| compound | symmetry | system | method | remark | result |
|---|---|---|---|---|---|
| ZnZrRu₆Se₈ | F4̄3m | (100)-oriented surface | ML-r2SCAN | - | surface energy 0.70 J/m² |
| Tl4Hg4IBr3F8 | P-1 | - | ML-HSE06 | - | electronic permittivity 4.12 |
| a-Co₅₄Au₃₆Mo₁₀ | - | - | ML-r2SCAN | a learned potential made the glass | formation energy 0.18 eV/atom |
| Sc₁₀Hf₁₂Gd₃Nd₃O₄₈ | Cmc2₁ | - | ML-HSE06 | 4f levels left out | predicted band gap 5.87 eV |
| Zn₃C₂O₇ | P2₁ | (103)-oriented surface | ML-r2SCAN | - | ionization potential 6.75 eV |
| Np₂Na₃Br₉ | P6₃/mmc | (0001)-oriented surface, from the bulk band edges | ML-r²SCAN+rVV10 | - | ionization potential 5.98 eV |
| AlB2-type yttrium disilicide (101̄0)/defect chalcopyrite zinc indium selenide (100) | - | - | ML-r²SCAN+rVV10 | this method failed a lab check | work of separation 0.68 J/m² |
| Hg₂AgInB₁₂Se₆ | P1 | (001)-oriented surface | ML-r²SCAN+rVV10 | - | surface energy 0.23 J/m² |